Predictions of a model fitted to DFT for real and hypothetical materials:

the Mg(101̄0)–ML Bi₂Se₃ interface was studied in ML-r²SCAN+rVV10 with HSE06 band edges (remark: this method failed a lab check), where its n-SBH equals -0.87 eV.
Within ML-r²SCAN+rVV10 with HSE06 band edges, the VSe₂–ML PtSe₂ interface (remark: this method failed a lab check) is found to have an n-SBH of 1.00 eV.
the Cu₃Au(111)–ML WSSe (Se side down) interface was studied in ML-r²SCAN+rVV10 with HSE06 band edges (remark: this method failed a lab check), where its n-SBH equals 0.91 eV.
Within ML-r²SCAN+rVV10 with HSE06 band edges, the Cd(101̄0)–ML MoSi₂N₄ interface (remark: this method failed a lab check) is found to have an n-SBH of 0.32 eV.
Within ML-r²SCAN+rVV10 with HSE06 band edges, the Al(111)–ML BiOCl interface (remark: this method failed a lab check) is found to have an n-SBH of -0.27 eV.
the Zr(0001)–ML BiOCl interface was studied in ML-r²SCAN+rVV10 with HSE06 band edges (remark: this method failed a lab check), where its n-SBH equals 0.60 eV.
Within ML-r²SCAN+rVV10 with HSE06 band edges, the NbSe₂–ML WSSe (S side down) interface (remark: this method failed a lab check) is found to have an n-SBH of 1.48 eV.
the Mg(0001)–ML arsenene interface was studied in ML-r²SCAN+rVV10 with HSE06 band edges (remark: this method failed a lab check), where its n-SBH equals 0.56 eV.
Within ML-r²SCAN+rVV10 with HSE06 band edges, monolayer BiOCl on PtTe (remark: this method failed a lab check) is found to have an n-SBH of 0.15 eV.
Within ML-r²SCAN+rVV10 with HSE06 band edges, monolayer MoSSe (Se side down) on ZrSiS (remark: this method failed a lab check) is found to have an n-SBH of 1.25 eV.
Within ML-r²SCAN+rVV10 with HSE06 band edges, the Cu(100)–ML InSe interface (remark: this method failed a lab check) is found to have an n-SBH of 0.23 eV.
Within ML-r²SCAN+rVV10 with HSE06 band edges, the NbS₂–ML PtS₂ interface (remark: this method failed a lab check) is found to have an n-SBH of 1.78 eV.
the Al(111)–ML TiS₃ interface was studied in ML-r²SCAN+rVV10 with HSE06 band edges (remark: this method failed a lab check), where its n-SBH equals 0.16 eV.
Within ML-r²SCAN+rVV10 with HSE06 band edges, the As(011̄2)–ML Bi₂Se₃ interface (remark: this method failed a lab check) is found to have an n-SBH of -0.67 eV.
Within ML-r²SCAN+rVV10 with HSE06 band edges, the Y(0001)–ML MoSSe (S side down) interface (remark: this method failed a lab check) is found to have an n-SBH of 0.57 eV.
Within ML-r²SCAN+rVV10 with HSE06 band edges, the CoSi₂(111)–ML BiOCl interface (remark: this method failed a lab check) is found to have an n-SBH of 0.24 eV.
Within ML-r²SCAN+rVV10 with HSE06 band edges, the CoSi₂(111)–ML GaTe interface (remark: this method failed a lab check) is found to have an n-SBH of 1.27 eV.
Within ML-r²SCAN+rVV10 with HSE06 band edges, the Os(0001)–ML PtTe₂ interface (remark: this method failed a lab check) is found to have an n-SBH of 1.02 eV.
Within ML-r²SCAN+rVV10 with HSE06 band edges, the Cd(0001)–ML arsenene interface (remark: this method failed a lab check) is found to have an n-SBH of 0.49 eV.
the Bi(0001)–ML PbI₂ interface was studied in ML-r²SCAN+rVV10 with HSE06 band edges (remark: this method failed a lab check), where its n-SBH equals -0.09 eV.
monolayer TiS3 on AuIn2(111) was studied in ML-r²SCAN+rVV10 with HSE06 band edges (remark: this method failed a lab check), where its n-SBH equals 0.17 eV.
the Pt₃Sn(111)–ML PtS₂ interface was studied in ML-r²SCAN+rVV10 with HSE06 band edges (remark: this method failed a lab check), where its n-SBH equals 1.05 eV.
the Ti(101̄1)–ML HfS₂ interface was studied in ML-r²SCAN+rVV10 with HSE06 band edges (remark: this method failed a lab check), where its n-SBH equals 0.54 eV.
the ZrTe₂–ML BiOBr interface was studied in ML-r²SCAN+rVV10 with HSE06 band edges (remark: this method failed a lab check), where its n-SBH equals 0.13 eV.
the Cu(110)–ML BiOBr interface was studied in ML-r²SCAN+rVV10 with HSE06 band edges (remark: this method failed a lab check), where its n-SBH equals -0.58 eV.
monolayer BiOCl on W(110) was studied in ML-r²SCAN+rVV10 with HSE06 band edges (remark: this method failed a lab check), where its n-SBH equals -0.41 eV.
the TiC(100)–ML PdS₂ interface was studied in ML-r²SCAN+rVV10 with HSE06 band edges (remark: this method failed a lab check), where its n-SBH equals 0.59 eV.
the PdTe₂–ML MoS₂ interface was studied in ML-r²SCAN+rVV10 with HSE06 band edges (remark: this method failed a lab check), where its n-SBH equals 0.65 eV.
Within ML-r²SCAN+rVV10 with HSE06 band edges, the CoSi₂(110)–ML arsenene interface (remark: this method failed a lab check) is found to have an n-SBH of 0.74 eV.
the Cd(0001)–ML SnS₂ interface was studied in ML-r²SCAN+rVV10 with HSE06 band edges (remark: this method failed a lab check), where its n-SBH equals 0.12 eV.
Within ML-r²SCAN+rVV10 with HSE06 band edges, the PdBi₂–ML Sb₂Te₃ interface (remark: this method failed a lab check) is found to have an n-SBH of -0.26 eV.
the Ti(0001)–ML Bi₂Te₃ interface was studied in ML-r²SCAN+rVV10 with HSE06 band edges (remark: this method failed a lab check), where its n-SBH equals -0.61 eV.